These calculated values have been blurred a little, so none is exact.

For interstitial F at the AlN/GaN(0001) interface (2.85×10¹⁴ per cm²), the interface segregation energy with respect to a bulk-like site in AlN at the approximate r2SCAN meta-GGA level of theory is -0.20 eV.
We report the approximate r2SCAN+rVV10 with HSE06 band edges valence band offset (film relative to the substrate) for CaCrO4(101) (I4_1/amd)/SrBi2O4(100) (C2/m) as about -0.81 eV.
For reference, the approximate r2SCAN with hybrid band edges VBO (barrier for holes) for a Ti0.8Al0.2O1.63N0.18 gate dielectric on GaN (remark: a learned potential made the glass) is 0.3 eV.
Our approximate r2SCAN meta-GGA estimate of the unrelaxed W_sep for a NbTa/SiO2 stack (remark: a learned potential made the glass) is 2.68 J/m2.
For interstitial fluorine at the interface of Si0.5Ge0.5 grown on (001)-oriented germanium (0.78×10¹⁴ per cm²) (remark: the alloy is an ordered stand-in), we find the approximate r2SCAN meta-GGA interface segregation energy with respect to a bulk-like site in Si0.5Ge0.5 to be -0.1 eV.
Modelling the Bi2OS2(001) (P4/nmm)/La2O3(0001) (P-3m1) interface with approximate r2SCAN+rVV10, one finds that the W_sep is 0.3 J/m2.
The predicted conduction band offset (film relative to the substrate) for R-3m YOF(0001) on P42/mnm MnF2(100), using approximate r2SCAN+rVV10 with HSE06 band edges, is about 0.98 eV.
The entry for Sb for Si in plane 5 (site 8, with 4 Si as neighbours) at a contact of amorphous Ti0.50Si0.50 on Si, wide sample 1 records the approximate r2SCAN (Ansatz, on VASP's structure, k points: 3, spin orbit: False) ΔSBH for electrons as about -0.5 eV.
With the approximate PBE0 functional, the metastable donor level (+1/0) above Ev for the zirconium–carbon complex (ZrIn–CO) in cubic In2O3 works out to about 2.7 eV.
Next is the CdS0.625Se0.1875Te0.1875/Hg0.6875Mg0.3125S0.375Se0.625 heterojunction, coherently strained to (001)-oriented InP, where approximate HSE06 + spin-orbit coupling puts the valence band offset (first layer relative to the second layer) at 0.30 eV.
Next is Au(111)/SrHfO3(001), where approximate r2SCAN+rVV10 with HSE06 band edges puts the Schottky barrier height for electrons at 2.7 eV.
We consider migration of the lithium interstitial in ordered crystalline InGaZnO4 (q = +1), for which the approximate HSE06 hybrid DFT Em along [0 1 0] is 0.2 eV.
Within approximate r2SCAN+rVV10 with HSE06 band edges, the conduction band offset (film relative to the substrate) for GaP(100) (F-43m)/Gd3BiO3(100) (C2/m) (remark: 4f levels left out) comes to about -0.89 eV.
Going by approximate r2SCAN meta-GGA, the segregation energy at the most favourable site for Cu alloyed with Re (T = 650 K) should be about -0.32 eV.
The conduction band offset (top layer relative to the bottom layer) that approximate r2SCAN+rVV10 with HSE06 band edges assigns to a bilayer with MgAl2S4 on top of BiBrTe is about 1.69 eV.
Approximate HSE06 + spin-orbit coupling puts the conduction band offset (second layer relative to the first layer) for the HgxCd1−xTe (x = 0.5)/MgTe heterojunction, coherently strained to (110)-oriented CdTe at about 1.88 eV.
In the case of Li on Zn's site next to Sn on Ga's site in InGaZnO4 (P2/m, an ordered alloy), the E_bind (positive means attraction) for neutral defects from approximate HSE06 hybrid DFT is 2.07 eV.
